Ba2CuSi [Amm2] by ML-r²SCAN => mean interband ε2 from 800 to 2500 nm 14.3
CoNbSi4 [I4/mcm, tetragonal] by ML-r²SCAN => cohesive energy 5.17 eV/atom
NiAsO3 [Pnma] by ML-r2SCAN with spin–orbit coupling => valence spin splitting coefficient α 0.0000 eV Å
Re5Ta6Ti [P2/m, monoclinic] by ML-r²SCAN => resistivity times mean free path along worst axis 15.3 ×10⁻¹⁶ Ω m²
NpAgS2 [Pnma, orthorhombic] by ML-r2SCAN+rVV10 shifted to the HSE06 gap => refractive index at 589 nm (along c) 3.19
Al2RhSm [Cmcm, orthorhombic] by ML-r²SCAN => highest plasma frequency 4.59 eV
CuAl3Si6GeSb [C2, monoclinic] by ML-r²SCAN => cohesive energy 4.09 eV/atom
MgCr2Sb2P4O16 [P-1, triclinic] by ML-r2SCAN+U => net magnetic moment 0.000 μB per atom
AgYOSe [Cmme, orthorhombic] by ML-HSE06 => predicted band gap with spin-orbit coupling 1.83 eV
CaGe2S5 [P-1, triclinic] by ML-r2SCAN+rVV10 => cohesive energy 4.11 eV/atom
Ga5Mg4Si [P4/mmm, tetragonal] by ML-r²SCAN => colour CIELAB (L*) 91.3
Al7ScN8 [Cm, monoclinic], Te_{N} defect by ML-HSE06 (remark: further charges may be stable) => transition level below conduction band (+1/0) 0.92 eV